Surrogate-model predictions for known or invented materials (not first-principles results)

Rh(001) on corundum-structured Al₂O₃(011̄2)
functional: ML-r2SCAN+rVV10
remark: this method failed a lab check
interfacial cleavage energy: 1.73 J m⁻²

InC (Fm3̄m), (100) facet
functional: ML-DFT (r2SCAN)
vacuum work function: 4.02 eV

Fe12Re3Ni48W (Pnn2)
functional: ML-DFT (r2SCAN)
plasma energy ħω_p: 2.69 eV

AgAl₃Sb₂Te₂ (P4̄m2), temperature: 300
functional: ML-r2SCAN+rVV10
mean κ_lat at room temperature with no phonon–isotope scattering (r2SCAN phonon BTE): 3.5 W/m·K

C₂₀H₃₀N₄O₁₀ (P1̄)
functional: ML-r2SCAN+rVV10
estimated bandgap energy: 3.20 eV

Sr₂ZnBe₇ (P4̄m2)
functional: ML-DFT (r2SCAN)
estimated bandgap energy: 0.00 eV

rock-salt NiO(100)/rock-salt TbN(100)
functional: ML-r2SCAN+rVV10 with HSE06 band edges
remark: 4f levels left out
valence band step from the substrate to the film: -1.44 eV

ordered CaS₀.₂₅Se₀.₇₅ (I422)
functional: ML-r2SCAN+rVV10
mean κ_lat at room temperature with no phonon–isotope scattering (r2SCAN phonon BTE): 8.8 W/m·K